These calculated values have been blurred a little, so none is exact

With approximate HSE06, we obtain for diffusing N interstitials, q = -1 in WSe2 (P63/mmc) (bulk 2H) an energy barrier for diffusion (excluding formation) (within the (0 0 1) plane) of 2.72 eV.

With approximate r2SCAN, we obtain for interstitial Mg atoms in the +2 charge state in Si3N4 (β-phase) a migration enthalpy (along [0 0 1]) of 0.51 eV.

With approximate r2SCAN, we obtain for the Zr interstitial [+4] in ZnO (wurtzite) (remark: In r2SCAN another form that isn't compact lies up to 0.4 eV below the one that the barrier counts from) a migration energy (within the (0 0 1) plane) of 1.26 eV.

With approximate r2SCAN, we obtain for substitutional Cr on the Ta sublattice diffusing with a Ta vacancy in TaC (rock-salt) (remark: The lowest form has the vacancy as far from the guest as the definition allows, so they may repel, and be kept together only by the definition) an energy barrier for diffusion (excluding formation) (in all three dimensions) of 5.47 eV.

Calculations on the interstitial Ti atom carrying total charge +4 in ZrO2 (P21/c) (monoclinic) with approximate HSE06 yield an activation energy for migration (along [1 0 1]) of 2.39 eV.

With approximate HSE06, we obtain for Zn on the Mg site paired with a Mg vacancy with charge -2 in rock-salt MgO (remark: 1 of the search's elastic bands or relaxations gave no result, which could hide a lower path) a rate-limiting migration barrier (in all three dimensions) of 2.22 eV.

With approximate r2SCAN, we obtain for interstitial F atoms [+1] in LiTaO3 (R3c) (rhombohedral) (remark: The r2SCAN search in 80 sites also met a path whose top is at only about 2.2 eV; At the highest saddle the closed shell isn't the lowest electronic state) a migration barrier (in all three dimensions) of 2.15 eV.

With approximate r2SCAN, we obtain for Ta on interstitial sites, q = +2 in CaF2 (Fm-3m) (fluorite-type, unpaired electrons: 1) a migration barrier (in all three dimensions) of 3.1 eV.

Calculations on the 0 state of diffusing Si interstitials in GaP (zinc-blende) with approximate r2SCAN yield a migration barrier (in all three dimensions) of 0.92 eV.

With approximate r2SCAN, we obtain for Ge_i in the +2 charge state in MoS2 (bulk 2H) (remark: r2SCAN's barrier changed by -0.16 eV from the smaller supercell to the larger, so it may not be converged in the cell's size) a kinetic barrier to long-range diffusion (within the (0 0 1) plane) of 1.44 eV.

With approximate r2SCAN, we obtain for Zn_Ti + V_Ti complex in TiN (rock-salt) a kinetic barrier to long-range diffusion (in all three dimensions) of 3.54 eV.

With approximate HSE06, we obtain for Fe_Ga–V_Ga pair in charge state -3 in GaN (wurtzite, unpaired electrons: 5) a hopping barrier for long-range diffusion (within the (0 0 1) plane) of 2.41 eV.